Estimates, from a fitted model

# ML-estimated bulk modulus [GPa]; ML-estimated enthalpy of formation from the elements [eV/atom]; ML-estimated maximum zone-centre phonon frequency [cm⁻¹]; ML-estimated volume per atom [Å³/atom]; ML-estimated Debye temperature Θ_D [kelvin]
O3N is 8.5 -0.03 1908 13.83 216
Ce2Dy2P3 (C2/m) is 79 -1.50 295 24.6 264
VSi0.5Ge1.5 is 144 -0.23 363 14.40 540
Na0.968Ca0.032Al0.99Cu0.01Si2O6 is 137 -3.15 1109 10.02 768
Zr0.42Ti0.58 (P63/mmc) is 96 -0.04 209 20.0 308
LuAg5 is 96 -0.18 186 18.56 216
I0.1Fe0.9Te0.92 is 30.0 -0.17 253 22.8 186
CrSeBr is 19.3 -0.86 294 23.5 213